Machine-learning estimates for materials that may not exist (not calculations).

Compound; Theory; Mass density ρ_m [g/cm3]
melt-quenched amorphous Al0.41La0.38Si0.21Ox; an ML model of a learned potential; 4.29